Calculated results with some random noise added

With approximate DFT (r2SCAN), we obtain for migration of the Be interstitial in zinc blende gallium monoarsenide (2+ charge state) a three-dimensional migration energy of 0.95 eV.

With approximate DFT (r2SCAN), we obtain for Cr migration by the interstitial mechanism in Al2O3 (C2/m) (θ-phase, charge 0, unpaired electrons: 4) a migration barrier Em in the [0 1 0] direction of 0.23 eV.

With approximate DFT (r2SCAN), we obtain for Mn migration by the vacancy mechanism in Rh (Fm-3m) (fcc, on Rh's site, paired with a vacancy of Rh) a three-dimensional migration energy of 2.25 eV.

With approximate DFT (r2SCAN), we obtain for migration of the Ta interstitial in rutile tin(IV) oxide (3+ charge state) (remark: At the lowest form or the saddle a carrier is only weakly bound, and spreads over much of the supercell) a (0 0 1) in-plane migration barrier of 1.46 eV.

With approximate DFT (r2SCAN), we obtain for vacancy-assisted diffusion of substitutional Sb on Si sites in diamond-cubic elemental silicon (1+ charge state) a three-dimensional migration energy of 1.35 eV.

Calculations on vacancy-assisted diffusion of substitutional Sn on La sites in hexagonal lanthanum sesquioxide (2- charge state) with approximate DFT (r2SCAN) yield a (0 0 1) in-plane migration barrier of 1.59 eV.

With approximate DFT (r2SCAN), we obtain for C migration by the interstitial mechanism in ZrSiO4 (I41/amd) (zircon-type, charge +4) a migration barrier Em in the [0 0 1] direction of 2.09 eV.

With approximate DFT (r2SCAN), we obtain for vacancy-assisted diffusion of substitutional Zn on Co sites in hcp cobalt metal a (0 0 1) in-plane migration barrier of 0.59 eV.

Calculations on migration of the Hf interstitial in hexagonal boron nitride (2+ charge state, unpaired electrons: 2) with approximate DFT (r2SCAN) yield a (0 0 1) in-plane migration barrier of 0.47 eV.

Calculations on Ti migration by the interstitial mechanism in GeO2 (P3121) (α-quartz, charge +4) with approximate DFT (r2SCAN) yield a migration barrier Em in the [0 0 1] direction of 1.28 eV.

Calculations on vacancy-assisted diffusion of substitutional Sc on Al sites in wurtzite aluminium nitride (3- charge state) with approximate DFT (r2SCAN) yield a (0 0 1) in-plane migration barrier of 2.77 eV.

Calculations on vacancy-assisted diffusion of substitutional Pd on Au sites in fcc gold with approximate DFT (r2SCAN) yield a three-dimensional migration energy of 1.15 eV.

Calculations on Ta migration by the interstitial mechanism in Ge (Fd-3m) (diamond-cubic, charge +1, unpaired electrons: 2) with approximate DFT (r2SCAN) yield a three-dimensional migration energy of 0.86 eV.

Calculations on O migration by the vacancy mechanism in SiC (P63mc) (4H, on C's site, paired with a vacancy of C, charge +2) with approximate DFT (r2SCAN) yield a (0 0 1) in-plane migration barrier of 4.11 eV.

With approximate DFT (r2SCAN), we obtain for In migration by the vacancy mechanism in Ta (Im-3m) (bcc, on Ta's site, paired with a vacancy of Ta) a three-dimensional migration energy of 0.72 eV.

With approximate DFT (r2SCAN), we obtain for migration of the Ge interstitial in garnet Y3Al5O12 (2+ charge state) a migration barrier Em in the [1 1 -1] direction of 0.78 eV.